Machine-learning estimates, not calculations

* Ta(110) on VSi2(11−21) (C40 structure): ML-r2SCAN+rVV10 (remark: this method has passed no lab check, and failed one on pairs that react) interfacial cleavage energy 4.31 J m-2
* VB$_{2}$(10$\bar{1}$2) on a c-BN(100) substrate: ML-r2SCAN+rVV10 (remark: this method failed a lab check: work of separation) work of separation (WoS) 3.2 J m-2
* LaPb$_{3}$(110) on a RbBr(100) substrate: ML-r2SCAN+rVV10 (remark: this method failed a lab check: work of separation) work of separation (WoS) 0.4 J m-2
* Ir(001) deposited on Sr-terminated SrHfO$_{3}$(010): ML-r2SCAN+rVV10 (remark: this method failed a lab check: a work of adhesion's change between two substrates) interfacial cleavage energy 1.32 J m-2
* Tm$_{2}$O$_{2}$S(0001) on a NaScO$_{2}$(0001) substrate: ML-r2SCAN+rVV10 work of separation (WoS) 0.57 J m-2
* Ir$_{2}$P(111) on a Mo$_{2}$N(101) substrate: ML-r2SCAN+rVV10 work of separation (WoS) 4.97 J m-2
* Pm-3m HfRu(100) on Imm2 Cu2SnTe3(010): ML-r2SCAN+rVV10 work of separation (WoS) 2.68 J m-2
* Cmcm AgCuS(001) on Cmcm La3TaO7(110): ML-r2SCAN+rVV10 work of separation (WoS) 1.24 J m-2
* Fd-3m TiW(111) [bcc (111)] on Fm-3m Pb(111): ML-r2SCAN+rVV10 work of separation (WoS) 2.43 J m-2
* TbAs(100) on a Pt$_{2}$Te$_{3}$(0001) substrate: ML-r2SCAN+rVV10 work of separation (WoS) 0.52 J m-2
* Os(0001) on a TaSe$_{3}$(001) substrate: ML-r2SCAN+rVV10 work of separation (WoS) 1.95 J m-2
* Sc(0001) deposited on corundum-structured Al$_{2}$O$_{3}$(01$\bar{1}$2): ML-r2SCAN+rVV10 (remark: this method failed a lab check: a work of adhesion's change between two substrates) interfacial cleavage energy 1.98 J m-2
* Rh$_{2}$P(110) on a RhSi(110) substrate: ML-r2SCAN+rVV10 work of separation (WoS) 3 J m-2
* Ti(10$\bar{1}$0) on a Zr$_{2}$N$_{2}$S(0001) substrate: ML-r2SCAN+rVV10 (remark: this method failed a lab check: work of separation) work of separation (WoS) 3.91 J m-2
* Mg(10$\bar{1}$0) on a CrB(111) substrate: ML-r2SCAN+rVV10 work of separation (WoS) 2.48 J m-2
* cubic ZnS(100) on a cubic PbTiO$_{3}$(100) substrate: ML-r2SCAN+rVV10 work of separation (WoS) 1.28 J m-2